A fitted model's guesses (not simulated directly)

Calculations on the (103) surface plane of Ag4 O1 Pd2 [I4/mmm] with ML-r2SCAN meta-GGA yield a work function φ of 4.68 eV.
With ML-HSE06 hybrid DFT, we obtain for Al3 Co5 Cu5 Ta2 Ti5 [R-3m] an estimated band gap of 0.00 eV.
Calculations on Cu(111) (Fm-3m)/InSb(110) (F-43m) with ML-r2SCAN+rVV10 (remark: this method failed a lab check) yield an interface separation energy of 1.56 J m⁻².
Calculations on Li on AlN(000-1) with ML-r2SCAN meta-GGA yield an areal energy density of the interface of 1.16 J m⁻².
Calculations on Cd12 H12 Ho1 Na1 O12 [C2221] with ML-r2SCAN+rVV10 yield an enthalpy of formation of -1.03 eV per atom.
With ML-r2SCAN meta-GGA, we obtain for the (110) surface of Tm6Ni2Ga [Immm] a work function φ of 3.46 eV.
With ML-r2SCAN meta-GGA, we obtain for Hf3 In1 N5 [P63/mmc] an enthalpy of formation of -1.27 eV per atom.
With ML-r2SCAN+rVV10, we obtain for amorphous Si33Al67 (remark: a learned potential made the glass) a mass density ρm of 3.40 g cm⁻³.
With ML-r2SCAN+rVV10 with HSE06 band edges, we obtain for the Ca3SnO(100) (Pm-3m)/MgAl2O4(110) (Fd-3m) interface a valence band offset (Ca3SnO relative to MgAl2O4) of 5.69 eV.
With ML-r2SCAN with HSE06 band edges, we obtain for a v(Bi) center in Bi6 Ca5 O14 [Cmc21] (at the allowed chemical potentials that minimize its formation energy) (remark: further charges may be stable) an E_form (EF at midgap) of 2.21 eV.
With ML-r2SCAN meta-GGA, we obtain for Ir in dilute solid solution in tungsten a heat of solution ΔH_sol from the pure element of 0.73 eV.
Calculations on B3 Th1 [P4bm] with ML-HSEsol yield an estimated band gap of 0.00 eV.
Calculations on crystalline Ti3BiN4 in contact with amorphous HfO2, interfacial oxygen 7 nm⁻² with ML-r2SCAN meta-GGA (remark: a learned potential made the glass; this method failed a lab check) yield a Φm,eff of 5.20 eV.
Calculations on Ba1 C7 F6 S5 Se3 [Pm] with ML-HSE06 hybrid DFT yield an estimated band gap of 2.29 eV.
With ML-r2SCAN+D3, we obtain for amorphous Ge34As25Se41 (remark: a learned potential made the glass) an estimated band gap Eg excluding band-tail states of 1.40 eV.
With ML-DFT (PBEsol), we obtain for Ac6 Ir2 Np1 O18 Sc2 [Pbca] an εs of 26.1.